Within ML-r2SCAN with HSE06 band edges, Ag replacing W (Ag_W) in Sr3W2O9 (C2/c, monoclinic) (in the growth regime where the defect forms most readily) (remark: further charges may be stable) is found to have a formation energy ΔEf with the Fermi level at the center of the bandgap of 3.35 eV.
Si2Se3 (Cm, monoclinic) was studied in ML-HSE06, where its electronic dielectric constant equals 4.81.
Within ML-r2SCAN, La3AuO6 (P-1) (remark: without LO-TO splitting) is found to have a maximum zone-center phonon frequency (no LO-TO splitting) of 606 1/cm.
The (11-20) surface of HgCrF6 (R-3) (from the bulk band edges) was studied in ML-HSE06, where its ionisation energy equals 9.86 eV.